# A fitted model's guesses for materials that may not exist (not first-principles results)

ML-r2SCAN with HSE06 band edges predicts that a PtAl2 contact on ZnO(10-10) (remark: this method failed a lab check) has an electron barrier height of -0.25 eV. ML-r2SCAN with HSE06 band edges gives a Nb contact on BP(001) (remark: this method failed a lab check) an electron barrier height of 0.91 eV. ML-r2SCAN with HSE06 band edges gives a Ta2Ni contact on AlAs(001) (remark: this method failed a lab check) an electron barrier height of 0.92 eV. ML-r2SCAN with HSE06 band edges gives a ZrNi2Ga contact on Ge(100) (remark: this method failed a lab check) an electron barrier height of 0.40 eV.